Machine-learning estimates for real and hypothetical materials (not calculations).

We ran ML-r²SCAN with HSE06 band edges on Mg-site Ni in orthorhombic VMg2N3 (Cmc21) (in the growth that favours it most) (remark: further charges may be stable) and found that its formation energy with Fermi level in mid gap is 2.0 eV.

We ran ML-r²SCAN+rVV10 on the (0001) face of hexagonal Ta2Zr3Ge3 (P63/mcm) and found that its work function is 3.7 eV.